ML-r²SCAN gives Pt and Pd on each other's sites in Pd3Pt4 (P63/m) (charge: 0) a close anti-site pair energy of 0.12 eV.
ML-r²SCAN+rVV10 gives V/S site exchange in Cs₄VS₅ (C2/m) (charge: 0) a close anti-site pair energy of 4.51 eV.
ML-r²SCAN gives Si and Cu on each other's sites in Cu21Si8 (I41/a) (charge: 0) a close anti-site pair energy of 0.83 eV.
ML-r²SCAN gives the Ga_In + In_Ga antisite pair in ordered Ga₀.₅In₀.₅ (P6₃/mmc) (charge: 0) a close anti-site pair energy of 0.33 eV.
ML-r²SCAN predicts that the Sr_Sn + Sn_Sr antisite pair in Sr₃Sn₂O₇ (I4/mmm) (charge: 0) has a close anti-site pair energy of 4.78 eV.
ML-r²SCAN predicts that the Mg_Pt + Pt_Mg antisite pair in Pt₂Mg₃ (I4/mmm) (charge: 0) has a close anti-site pair energy of 2.16 eV.
ML-r²SCAN gives the Sn_Zn + Zn_Sn antisite pair in NiZnSn (F-43m) (charge: 0) a close anti-site pair energy of 0.63 eV.
ML-r²SCAN predicts that the S_Zn + Zn_S antisite pair in Zn₄CrN₄S (I-4) (charge: 0) has a close anti-site pair energy of 5.60 eV.
ML-r²SCAN gives the Mg_N + N_Mg antisite pair in LaMg₂Ti₁₂N₅ (P-3m1) (charge: 0) a close anti-site pair energy of 3.53 eV.
ML-r²SCAN+rVV10 gives the W_Ge + Ge_W antisite pair in WGeO₃ (Pmma) (charge: 0) a close anti-site pair energy of 4.10 eV.
ML-r²SCAN gives the Ca_Sr + Sr_Ca antisite pair in Sr₂CaAlN₃ (P4/mmm) (charge: 0) a close anti-site pair energy of -0.08 eV.
ML-r²SCAN predicts that Zr and Ti on each other's sites in Zr7TiO16 (P1) (charge: 0) has a close anti-site pair energy of -0.15 eV.
ML-r²SCAN gives Ti/V site exchange in Ti₅VS₆ (C2/m) (charge: 0) a close anti-site pair energy of 0.41 eV.
ML-r²SCAN predicts that Mg and W on each other's sites in Ca3MgW4O16 (Pca21) (charge: 0) has a close anti-site pair energy of 3.08 eV.
ML-r²SCAN gives the Al_Ni + Ni_Al antisite pair in NbNi₆Al (Fm-3m) (charge: 0) a close anti-site pair energy of 1.12 eV.
ML-r²SCAN predicts that the S_Sr + Sr_S antisite pair in strontium monosulfide (SrS) (Pm-3m) (charge: 0) has a close anti-site pair energy of 4.64 eV.